Compound  Symmetry  Case  Theory  Formation energy [eV]
Sr4InBi8  Pmm2  neutral Bi vacancy, Bi-rich  ML-DFT (r2SCAN)  0.17
Ba7LaMnNb15O48  P1  neutral Nb vacancy, Nb-rich  ML-DFT (r2SCAN)  13.10
triclinic As$_{3}$CaLiO$_{9}$  P-1  $\mathrm{V_{Ca}}^{×}$, at the Ca-rich extreme  ML-DFT (r2SCAN)  12.53
orthorhombic AgAu$_{2}$ScZn$_{2}$  Amm2  $\mathrm{V_{Au}}^{×}$, at the Au-rich extreme  ML-DFT (r2SCAN)  1.32